Calculated results with some random noise added

{"formula": "rutile GeO2", "case": "nearest-neighbour pair of one F atom in place of a host O atom and a vacancy left by a missing Ge atom", "xc": "approximate HSE06", "remark": "F_O–v_Ge(+1) can rearrange into a lower defect; the host may rearrange around F_O–v_Ge(+1); F_O–v_Ge can rearrange into a lower defect; v_Ge(0) can rearrange into a lower defect; the host may rearrange around v_Ge(0); v_Ge can rearrange into a lower defect", "pair binding energy at total charge +1 [eV]": 1.67}
{"formula": "β-Ga2O3", "case": "C on O's site next to Sn on Ga's site", "xc": "approximate HSE06", "+1/-1 ionization level above the VBM [eV]": 2.81}
{"formula": "hafnon (HfSiO4)", "case": "nearest-neighbor pair of P on the Si site and La substituting for Hf", "xc": "approximate HSE06", "binding energy (attraction positive) for La_Hf(0) + P_Si(+1) → La_Hf–P_Si(+1) [eV]": 0.49}
{"formula": "C", "sg": "Fd-3m", "case": "nitrogen replacing a carbon atom beside nitrogen on the carbon site", "xc": "approximate HSE06", "binding energy (positive if they attract) (between neutral defects) [eV]": 3.57}
{"formula": "CaF2", "sg": "Fm-3m", "case": "F interstitial paired with an extra H atom between lattice sites at nearest-neighbour distance", "xc": "approximate HSE06", "binding energy of the pair in charge state +1 [eV]": -0.29}
{"formula": "theta-Al2O3", "sg": "C2/m", "case": "Hf_Al-V_Al pair", "xc": "approximate HSE06", "E(0/-1) − E_VBM [eV]": 1.67}
{"formula": "monoclinic HfO2", "case": "nearest-neighbour configuration of La at a site normally held by Hf and In occupying one Hf site", "xc": "approximate HSE06", "remark": "the host may rearrange around In_Hf–La_Hf(+2); the host may rearrange around In_Hf–La_Hf(+1); a lower state of In_Hf–La_Hf(+1) may be missing", "transition level above valence band (+2/+1) [eV]": 0.3}
{"formula": "bulk 2H-WS2", "case": "C on S's site next to Re on W's site", "xc": "approximate HSE06", "remark": "the donor level of Re_W is probably too deep", "binding energy for E_F pinned at the conduction band's bottom [eV]": 0.74}
{"formula": "bulk hexagonal BN", "case": "nearest-neighbour pair of a single Al atom replacing B and substitutional C on the B site", "xc": "approximate HSE06", "remark": "some electrons of Al_B–C_B(-2) may be the host's own; the host may rearrange around Al_B–C_B(-2); some electrons of Al_B(-2) may be the host's own", "binding energy (positive if they attract) (Al_B(-2) + C_B(0) → Al_B–C_B(-2)) [eV]": 0.28}
{"formula": "Si3N4", "sg": "P63/m", "case": "S_int carrying total charge -2, β-phase", "xc": "approximate r2SCAN", "rate-limiting migration barrier (along [0 0 1]) [eV]": 0.01}
{"formula": "wurtzite GaN", "case": "substitutional Mn on the Ga site and a single Sc atom replacing Ga on neighbouring sites", "xc": "approximate HSE06", "binding energy (positive if they attract) (Mn_Ga(-1) + Sc_Ga(0) → Mn_Ga–Sc_Ga(-1)) [eV]": 0.19}
{"formula": "zinc-blende InP", "case": "complex of a missing indium atom and a vacant phosphorus site", "xc": "approximate HSE06", "transition level above valence band (0/-2) [eV]": 0.72}
{"formula": "wurtzite ZnO", "case": "Ga-on-Zn substitution with the Cu_Zn substitutional defect as its nearest neighbour", "xc": "approximate HSE06", "binding energy, neutral complex from neutral partners [eV]": 0.12}
{"formula": "bixbyite In2O3", "sg": "Ia-3", "case": "O atom at an interstitial site", "xc": "approximate HSE06", "+1/0 thermodynamic level (from VBM) [eV]": 1.14}
{"formula": "baddeleyite (ZrO2)", "case": "Ge on Zr's site next to Sr on Zr's site", "xc": "approximate HSE06", "remark": "the host may rearrange around Ge_Zr–Sr_Zr(+1); a lower state of Ge_Zr–Sr_Zr(+1) may be missing; the host may rearrange around Sr_Zr(0)", "binding energy (attraction positive) for Ge_Zr(+1) + Sr_Zr(0) → Ge_Zr–Sr_Zr(+1) [eV]": 1.06}
{"formula": "diamond-cubic Ge", "sg": "Fd-3m", "case": "first-neighbour pair formed by As at a site normally held by Ge and Sb on the Ge sublattice", "xc": "approximate HSE06", "binding energy (positive if they attract) (As_Ge(+1) + Sb_Ge(+1) + 2 e⁻ → As_Ge–Sb_Ge(0)) [eV]": 0.28}
{"formula": "wurtzite AlN", "case": "Ga on Al's site next to Li on Al's site", "xc": "approximate HSE06", "position of the 0/-1 level above the VBM [eV]": 1.07}
{"formula": "3C-SiC", "case": "+1 state of B_C bound to a nearest-neighbour C vacancy", "xc": "approximate r2SCAN", "activation energy for migration (in all three dimensions) [eV]": 5.24}
{"formula": "Ru", "sg": "P63/mmc", "case": "substitutional In on the Ru sublattice diffusing with a Ru vacancy, hcp", "xc": "approximate r2SCAN", "diffusion barrier (in all three dimensions) [eV]": 2.56}
{"formula": "HfZrO4", "sg": "Pc", "case": "single H interstitial and one Al atom in place of a host Hf atom on neighbouring sites, an ordered alloy", "xc": "approximate HSE06", "location of ε(0/-2) above the valence band edge [eV]": 5.09}
{"formula": "α-quartz SiO2", "case": "sulfur on the oxygen site paired with a sodium atom at an interstitial site", "xc": "approximate HSE06", "neutral binding energy [eV]": 0.56}
{"formula": "2H-MoS2", "sg": "P63/mmc", "case": "first-neighbour pair formed by Se at a site normally held by S and the Nb_Mo substitutional defect", "xc": "approximate HSE06", "neutral complex dissociation energy [eV]": -0.18}
{"formula": "rock-salt MgO", "case": "Ni on interstitial sites, q = +2, unpaired electrons: 2", "xc": "approximate r2SCAN", "kinetic barrier to long-range diffusion (in all three dimensions) [eV]": 0.84}
{"formula": "GaP", "case": "Hf_int [0], zinc-blende, unpaired electrons: 2", "xc": "approximate HSE06", "migration barrier (in all three dimensions) [eV]": 1.56}
{"formula": "zinc-blende GaSb", "case": "diffusing N interstitials in charge state 0, unpaired electrons: 1", "xc": "approximate r2SCAN", "remark": "The search reached its limit of time before it had tried every likely hop, so a lower path is likelier than usual; The final single points moved r2SCAN's barrier by +0.23 eV, so it depends on the k-points, or on which electronic state a run finds", "diffusion barrier (in all three dimensions) [eV]": 0.08}
{"formula": "zinc-blende CdTe", "case": "substitutional In on the Cd site adjacent to Ga on the Cd sublattice", "xc": "approximate HSE06", "+2/0 thermodynamic level (from VBM) [eV]": 0.63}
{"formula": "Ir", "case": "vacancy-assisted Ti on Ir sites (with V_Ir), fcc", "xc": "approximate r2SCAN", "diffusion barrier (in all three dimensions) [eV]": 2.86}
{"formula": "Ag", "sg": "Fm-3m", "case": "vacancy-mediated copper diffusion, fcc, on Ag's site, paired with a vacancy of Ag", "xc": "approximate r2SCAN", "diffusion barrier (in all three dimensions) [eV]": 0.68}
{"formula": "zircon, ZrSiO4", "case": "nearest-neighbour configuration of La occupying one Zr site and a vacant O site", "xc": "approximate HSE06", "reaction energy gain for La_Zr(-1) + v_O(0) → La_Zr–v_O(-1) [eV]": 0.29}
{"formula": "cubic Y2O3", "case": "extra, interstitial oxygen atom", "xc": "approximate HSE06", "(+2/+1) level measured from the valence band maximum [eV]": 0.01}
{"formula": "diamond cubic Si", "case": "As_Si-In_Si pair", "xc": "approximate HSE06", "binding energy (Fermi level at the conduction band's bottom) [eV]": 0.91}
{"formula": "A-La2O3", "case": "F_O-Hf_La pair", "xc": "approximate HSE06", "binding energy associated with F_O(+1) + Hf_La(+1) → F_O–Hf_La(+2) [eV]": -0.05}